# Approximate values from a learned model for known or invented materials

BiGaO<sub>3</sub> (P4mm) by ML-r2SCAN -> low-frequency dielectric constant 37.5
ZrOTe (P4/nmm) by ML-HSE06 -> low-frequency dielectric constant 19.1
NaInMo2S8 (C2/c) by ML-r2SCAN -> low-frequency dielectric constant 10.0
KHo<sub>2</sub>CuO<sub>4</sub> (P2<sub>1</sub>) by ML-r2SCAN -> low-frequency dielectric constant 12.5
NaH4C2PO6 (P21) by ML-r2SCAN -> low-frequency dielectric constant 4.52
LuAl<sub>4</sub>C<sub>3</sub>N (P-1) by ML-r2SCAN -> low-frequency dielectric constant 26.6
BaCa<sub>2</sub>MgZn<sub>2</sub>F<sub>12</sub> (P-1) by ML-r2SCAN -> low-frequency dielectric constant 9.6
Na<sub>2</sub>In<sub>15</sub>Sb<sub>9</sub>Te<sub>9</sub>Se<sub>2</sub> (Cc) by ML-r2SCAN and r2SCAN+rVV10 -> low-frequency dielectric constant 14.6
Sr<sub>3</sub>Sn<sub>4</sub>HgAs<sub>8</sub> (Pm) by ML-HSEsol -> low-frequency dielectric constant 20.4
LiNiInF6 (P42nm) by ML-r2SCAN+U and HSE06 -> low-frequency dielectric constant 6.06
PdCrO<sub>4</sub> (C2/c) by ML-r2SCAN -> low-frequency dielectric constant 7.7
RbK2BAs2 (C2/c) by ML-r2SCAN and r2SCAN+rVV10 -> low-frequency dielectric constant 8.1